Properties predicted by machine learning for known or invented materials (not calculations)

When BaCl<sub>2</sub>·2H<sub>2</sub>O (C2/c, no. 15) is calculated with ML-r2SCAN+rVV10 (remark: without LO-TO splitting), the highest zone-center phonon is 3650 cm-1.
We ran ML-r2SCAN with HSE06's shift on amorphous Ge12Si9Hf79 (remark: a learned potential made the glass; this method failed a lab check) and found that its estimated Tauc gap is 2.75 eV.
We ran ML-DFT-r2SCAN on tetragonal Dy1 Ir1 Ta4 (P4/mmm) and found that its bulk modulus is 165 GPa.
We ran ML-DFT-r2SCAN on Sc<sub>2</sub>AlB<sub>6</sub> (P4bm, no. 100) and found that its resistivity at 300 K is 12.4 μΩ cm.
We ran ML-r2SCAN+rVV10 on SnSb<sub>4</sub>Te<sub>7</sub> (P2<sub>1</sub>/m, no. 11) and found that its shear modulus is 15.6 GPa.
We ran ML-DFT-r2SCAN on Lu and B on each other's sites in Lu2TlB3 (P-3m1) (charge: 0) and found that its energy to exchange two nearby atoms is 6.20 eV.
When P7Nb12N20 (C2) is calculated with ML-DFT-r2SCAN, the formation energy is -0.99 eV/atom.
When a-La<sub>0.5</sub>Tb<sub>0.5</sub>O<sub>1.09</sub>N<sub>0.27</sub>/4H-SiC is calculated with ML-r2SCAN with hybrid band edges (remark: a learned potential made the glass; this method failed a lab check; 4f levels left out), the electron barrier is -0.19 eV.
We ran ML-DFT-PBEsol on Sc<sub>5</sub>Ni<sub>4</sub>W<sub>6</sub> (Immm, no. 71) and found that its bulk modulus is 170 GPa.
We ran ML-DFT-HSE06 on gold(III) phosphate (Pbca, no. 61) and found that its electronic permittivity is 3.45.
When ScBiTe3 (P1) is calculated with ML-r2SCAN+rVV10, the electron effective mass is 0.74 m_e.
We ran ML-DFT-r2SCAN on MgTi<sub>8</sub>Ru<sub>8</sub>Rh<sub>7</sub> (P3<sub>1</sub>21, no. 152) and found that its formation energy is -0.72 eV/atom.
When KRhGeSeS<sub>3</sub> (R-3, no. 148) is calculated with ML-HSE06 with spin-orbit coupling where it matters, averaged at 300 K, over all directions, the mean hole mass in HSE06 is 1.72 mₑ.
When amorphous 42GeO<sub>2</sub>·30ZrO<sub>2</sub>·28SnO<sub>2</sub> is calculated with ML-r2SCAN+rVV10 (remark: a learned potential made the glass), the formation energy is -2.27 eV/atom.
When amorphous B2O3 on Ga2AsP is calculated with ML-r2SCAN with hybrid band edges (remark: a learned potential made the glass; this method failed a lab check), the electron barrier is 3.90 eV.
We ran ML-r2SCAN+rVV10 with HSE06 band edges on the W(110)/wurtzite-type ZnO(11−20) interface and found that its electron barrier is -0.21 eV.
We ran ML-r2SCAN+rVV10 with HSE06 band edges on Al-site Si in AgCdAlTe<sub>3</sub> (Cm, no. 8) (remark: further charges may be stable) and found that its transition level above valence band (+1/0) is 0.80 eV.
When CdYO(OH)2F (Cm) is calculated with ML-r2SCAN+rVV10, the shear modulus is 31.9 GPa.
When a Te-on-Sn antisite in Ba<sub>5</sub>SnTe<sub>6</sub> (C2/m, no. 12) (optimal growth conditions for forming the defect) is calculated with ML-r2SCAN+rVV10 with HSE06 band edges (remark: further charges may be stable), the formation energy with Fermi level in mid gap is 1.33 eV.
When Na<sub>3</sub>Np<sub>2</sub>P<sub>4</sub>Pb<sub>2</sub>S<sub>18</sub> (Pc, no. 7) is calculated with ML-r2SCAN and r2SCAN+rVV10, the electronic permittivity is 5.62.
When TcZr on amorphous Al2O3 is calculated with ML-DFT-r2SCAN (remark: a learned potential made the glass; this method failed a lab check), the effective work function is 3.74 eV.
When MgCu<sub>2</sub>Al<sub>5</sub> (Immm, no. 71) is calculated with ML-DFT-r2SCAN, the estimated band gap is 0.00 eV.
We ran ML-DFT-r2SCAN on a LiBaP(10-10) slab (P6<sub>3</sub>/mmc, no. 194) and found that its surface energy is 0.61 J/m2.
We ran ML-DFT-r2SCAN on MoSi deposited on a-Al<sub>2</sub>O<sub>3</sub> (remark: a learned potential made the glass) and found that its unrelaxed work of separation is 1.13 J/m².
When amorphous 38Ta<sub>2</sub>O<sub>5</sub>·32.1TiO<sub>2</sub>·21.9TeO<sub>2</sub>·8Nb<sub>2</sub>O<sub>5</sub> is calculated with ML-r2SCAN+rVV10 (remark: a learned potential made the glass), the Young's modulus is 85 GPa.
When La<sub>2</sub>Cu<sub>3</sub>Ge (Fmmm, no. 69) is calculated with ML-DFT-HSE06, the estimated band gap is 0.00 eV.
When a GaGeCN(11-20) slab (R3m, no. 160) is calculated with ML-DFT-r2SCAN, the ionization potential is 5.42 eV.
We ran ML-DFT-r2SCAN on CaMg<sub>4</sub>HgTe<sub>2</sub>Se (P-1, no. 2) (temperature: 300) and found that its mean lattice thermal conductivity with one isotope of each element at 300 K by the Boltzmann equation in r2SCAN is 1.27 W/(m K).
When Zn2Zr3O8 (R-3m) is calculated with ML-DFT-r2SCAN, the electronic permittivity by r2SCAN is 4.30.
When a CuScO<sub>2</sub>(10-10) [P6<sub>3</sub>/mmc]/BaGeF<sub>6</sub>(10-10) [R-3m] heterostructure is calculated with ML-r2SCAN+rVV10 with HSE06 band edges, the valence offset (film less substrate) is 5.43 eV.
We ran ML-HSE06 + spin-orbit coupling on Si0.125Ge0.875/Si0.84375Ge0.15625 on Si0.75Ge0.25(001) (remark: this method failed a lab check) and found that its electron barrier from the first layer into the second is -0.36 eV.
We ran ML-r2SCAN+rVV10 on Mg<sub>2</sub>Si(110) [Fm-3m] on C(100) [Fd-3m] (remark: this method failed a lab check) and found that its work of separation is 2.87 J/m².